Machine-learning estimates, not calculations

ML-r2SCAN+rVV10 predicts that ThNi2(0001) on a Rb2PtCl6(111) substrate (remark: this method failed a lab check: work of separation) has a work of separation of 2.33 J/m².
ML-r2SCAN+rVV10 gives AgLaOS(001) on a BaPbO3(001) substrate a work of separation of 1.08 J/m².